{"compound": "Mg3RhAg2In3", "space_group": "No. 189", "method": "ML-r2SCAN meta-GGA", "absorptive part of the interband relative permittivity at 0.75 eV": 66}
{"compound": "Ba2HgIrO6", "space_group": "No. 225", "method": "ML-r2SCAN+rVV10 shifted to the HSE06 gap", "n(0)": 2.68}